Surrogate-model predictions

TmIn3(110) covered by TaRu(111) by ML-estimated r2SCAN+rVV10 => W_sep 3.4 J/m^2
TiAl(110) covered by Nb2Se(001) by ML-estimated r2SCAN+rVV10 => W_sep 1.71 J/m^2
Ga(010) on NbC(110) (rock salt structure) by ML-estimated r2SCAN+rVV10 (remark: this method has passed no lab check, and failed one on pairs that react) => W_sep 2.8 J/m^2
P-3m1 Pr2O2Se(01-11) on Cmcm AgCuS(010) by ML-estimated r2SCAN+rVV10 => W_sep 0.74 J/m^2
P-31m CaSb2O6(11-20) on P63mc AlN(10-10) by ML-estimated r2SCAN+rVV10 => W_sep 2.89 J/m^2
RuSb2(101) covered by trigonal GeO2(10-11) by ML-estimated r2SCAN+rVV10 => W_sep 1.79 J/m^2
Mo2B(101) covered by RhSi(110) by ML-estimated r2SCAN+rVV10 => W_sep 4.57 J/m^2
In(101) covered by HoHg(110) by ML-estimated r2SCAN+rVV10 => W_sep 1.69 J/m^2
film of Cu(001) on TaN-ended TaN(0001) (ε-TaN structure) by ML-estimated r2SCAN+rVV10 (remark: this method has passed no lab check, and failed one on pairs that react) => W_sep 2.31 J/m^2
ScPt3(100) covered by Ti2AlC(0001) by ML-estimated r2SCAN+rVV10 => W_sep 5.55 J/m^2
P63/mcm Ti5Si3(10-10) on R-3m KLaO2(10-14) by ML-estimated r2SCAN+rVV10 (remark: this method failed a lab check: work of separation) => W_sep 1.25 J/m^2
Ba2HfS4(001) covered by Ag2BaGeS4(001) by ML-estimated r2SCAN+rVV10 => W_sep 0.59 J/m^2
CrB(010) covered by YAg(110) by ML-estimated r2SCAN+rVV10 => W_sep 3.37 J/m^2
I4/mcm Ta2Ni(211) on I-42m Ag2BaGeS4(110) by ML-estimated r2SCAN+rVV10 (remark: this method failed a lab check: work of separation) => W_sep 2.44 J/m^2
Sm2O2Se(01-11) covered by As2Te3(001) by ML-estimated r2SCAN+rVV10 => W_sep 0.36 J/m^2
BeS(110) covered by TaB2(10-11) by ML-estimated r2SCAN+rVV10 (remark: this method failed a lab check: work of separation) => W_sep 0.71 J/m^2